junction between zinc telluride and AlAs1−xSbx (x = 0.5), coherently strained to (001)-oriented GaSb
functional: ML-HSE06 + SOC
remark: this method failed a lab check
CBO (AlAs0.5Sb0.5 relative to ZnTe): -0.41 eV